compound, symmetry, functional, room-temperature resistivity [uOhm cm]
Fe5Ge3, Cmmm, ML-PBEsol, 55
PuTe2, P4/nmm, ML-PBEsol, 40.7
tetragonal Sn2CuY, "P4/nmm, No. 129", ML-PBEsol+SOC, 24.9
hexagonal CuDyGe, "P63mc, No. 186", ML-r²SCAN, 35.4
monoclinic AlZr5Si2N, "C2/c, No. 15", ML-PBEsol, 114
Ho2Ir3Si5, P-3m1, ML-r²SCAN, 51
ErHgTl, P63mc, ML-r²SCAN, 39.5
orthorhombic NiTaH3, "Cmcm, No. 63", ML-r²SCAN, 24.3
triclinic Nb7C3N6, "P1, No. 1", ML-r²SCAN, 96
tetragonal Sn2ZnSc2, "P4/mbm, No. 127", ML-PBEsol+SOC, 47
Ni3Ru, P63/mmc, ML-PBEsol+SOC, 21.9
cubic Ru14V9Pr3La6, "Pm-3n, No. 223", ML-r²SCAN, 93
orthorhombic FeVAs2, "Pnma, No. 62", ML-r²SCAN, 87
monoclinic BiPt3Ba6, "P21/m, No. 11", ML-r²SCAN, 146
Zr3In3Zn, Cmcm, ML-r²SCAN, 57
orthorhombic ReWB4, "Pmmn, No. 59", ML-r²SCAN, 12.2